These calculated values have been blurred a little, so none is exact.

The approximate DFT-HSE06 functional places the interfacial segregation energy (Si bulk reference) for H as an interstitial at the interface of Si0.75Ge0.25 on Si(110) (1.19×10¹⁴ per cm²) (remark: the alloy is an ordered stand-in) at about 0.05 eV.
Turning to the complex formed by substitutional C on the O site and a vacant O site in hafnium(IV) oxide (No. 29), the approximate DFT-r2SCAN association energy (positive = bound) for C$_\text{O}$′′ + Va$_\text{O}^{×}$ -> (C$_\text{O}$-Va$_\text{O}$)′′ amounts to 0.22 eV.
The table lists the approximate DFT-r2SCAN per-defect segregation energy for a Σ11(113) grain boundary in Mo with C in hole 2 as -2.12 eV.
Our approximate r2SCAN (VASP, relaxed, k points: 3) estimate of the dopant segregation energy referenced to the bulk for B substituting for Ge in the amorphous layer at the Ti$_{0.50}$(Si,Ge)0.50/Si$_{0.5}$Ge$_{0.5}$ interface (site 3, coordinated by 4 Ti and 3 Si, wide sample 3) is -0.98 eV.
The approximate DFT-HSE06 association energy (positive = bound) for neutral defects for Mg on Al's site next to N on O's site in rhombohedral LaAlO3 (R-3c) (remark: Mg_Al–N_O(0) is lower with its parts further apart) is 1.10 eV.
Checked the approximate r2SCAN+rVV10 with HSE06 band edges E$_c$(HfZrO$_4$) - E$_c$(BaTe$_2$) for P-1 HfZrO4(101) [baddeleyite (-101)] on I4/mcm BaTe2(112) and got 1.1 eV.
Next is N in place of Ge or Si at the interface of Si on Si0.75Ge0.25(001) (1.66×10¹⁴ per cm²) (remark: another sort of site lies lower; the alloy is an ordered stand-in; a nearly equal site gives another shift), where approximate DFT-r2SCAN puts the interfacial segregation energy relative to bulk Si$_{0.75}$Ge$_{0.25}$ at 0.0 eV.
